Rough figures, taken from calculations and perturbed at random

formula & space group & system & method & remark & result \\
\hline
carbon & Fd$\bar{3}$m & (Sn$_\text{C}$–V$_\text{C}$) defect complex & approximate HSE & - & association energy (E$_{F}$ = E$_{v}$ + E$_{g}$/2, isolated defects minus complex) 9.53 eV \\
silicon & - & (Te$_\text{Si}$–Cl$_\text{i}$) defect complex & approximate HSE & - & association energy (E$_{F}$ = E$_{v}$ + E$_{g}$/2, isolated defects minus complex) 0.2 eV \\
monoclinic ZrO2 & P21/c & Ga on Zr's site next to Nb on Zr's site & approximate HSE & - & association energy ((Ga$_\text{Zr}$–Nb$_\text{Zr}$)$^{+}$ from Ga$_\text{Zr}^{0}$ + Nb$_\text{Zr}^{+}$, isolated defects minus complex) 0.57 eV \\
cubic yttrium(III) oxide & - & (N$_\text{O}$–Si$_\text{Y}$) defect complex & approximate HSE & - & association energy ((N$_\text{O}$–Si$_\text{Y}$)$^{+}$ from N$_\text{O}^{0}$ + Si$_\text{Y}^{+}$, isolated defects minus complex) 1.14 eV \\
rutile GeO2 & P42/mnm & As on Ge's site next to Sb on Ge's site & approximate HSE & - & association energy (neutral defects, isolated defects minus complex) 0.67 eV \\
rutile stannic oxide & - & (Al$_\text{Sn}$–N$_\text{O}$) defect complex & approximate HSE & - & association energy ((Al$_\text{Sn}$–N$_\text{O}$)$^{-}$ from Al$_\text{Sn}^{-}$ + N$_\text{O}^{0}$, isolated defects minus complex) 0.24 eV \\
indium(III) phosphide & - & (Si$_\text{In}$–V$_\text{In}$) defect complex & approximate HSE & Si_In–v_In can rearrange into a lower defect; v_In can rearrange into a lower defect & association energy ((Si$_\text{In}$–V$_\text{In}$)$^{-}$ from Si$_\text{In}^{+}$ + V$_\text{In}^{2-}$, isolated defects minus complex) 0.64 eV \\
h-boron nitride & P6$_{3}$/mmc & (Mg$_\text{B}$–V$_\text{N}$) defect complex & approximate HSE & - & association energy ((Mg$_\text{B}$–V$_\text{N}$)$^{2-}$ from Mg$_\text{B}^{-}$ + V$_\text{N}^{-}$, isolated defects minus complex) 2.64 eV \\
3C-SiC & F-43m & Al on Si's site next to Al on Si's site & approximate HSE & Al_Si(0) may not be converged & association energy ((Al$_\text{Si}$–Al$_\text{Si}$)$^{0}$ from Al$_\text{Si}^{0}$ + Al$_\text{Si}^{0}$, isolated defects minus complex) 0.11 eV \\
IGZO & P2/m & (N$_\text{O}$–V$_\text{In}$) defect complex, ordered mixed crystal & approximate HSE & the host may rearrange around v_In(0) & association energy ((N$_\text{O}$–V$_\text{In}$)$^{0}$ from N$_\text{O}^{0}$ + V$_\text{In}^{0}$, isolated defects minus complex) 3.14 eV \\
hexagonal La2O3 & P-3m1 & N on O's site next to N on O's site & approximate HSE & N_O–N_O(+4) may not be converged; the host may rearrange around N_O(+2); a level of N_O–N_O may be missing & association energy ((N$_\text{O}$–N$_\text{O}$)$^{4+}$ from N$_\text{O}^{2+}$ + N$_\text{O}^{2+}$, isolated defects minus complex) 3.33 eV \\
cubic indium sesquioxide & - & (F$_\text{O}$–V$_\text{In}$) defect complex & approximate HSE & - & association energy (neutral defects, isolated defects minus complex) 1.67 eV \\